# A fitted model's guesses for known or invented materials (not calculations)

With ML-r2SCAN+U, we obtain for a V(O)× center in H₂MnSiO₄ in Pmn2₁ (O-rich) a formation energy of 4.8 eV.
Calculations on a neutral Ga vacancy in SrGaAlSe4 in P4/nbm (Ga-rich) with ML-r2SCAN+rVV10 yield a formation energy of 4.6 eV.
Calculations on a neutral B vacancy in GdSc2B3 in C2/m (B-rich) with ML-r²SCAN yield a formation energy of 2.1 eV.
With ML-r2SCAN+rVV10, we obtain for a V(Ag)× center in Na₂AgAs in Cmcm (Ag-rich) a formation energy of 1.3 eV.
With ML-r²SCAN, we obtain for a V(O)× center in Nb₃Sb₃O₁₃ in Cm (O-rich) a formation energy of 2.7 eV.
With ML-r²SCAN, we obtain for a neutral Cu vacancy in Ca2Cu9Al3 in C222 (Cu-rich) a formation energy of 0.8 eV.
With ML-r²SCAN, we obtain for a neutral Sr vacancy in SrO in Fm-3m (Sr-rich) a formation energy of 8.4 eV.
Calculations on a V(Pr)× center in Pr₂MgCo₂ in Immm (Pr-rich) with ML-r²SCAN yield a formation energy of 2.1 eV.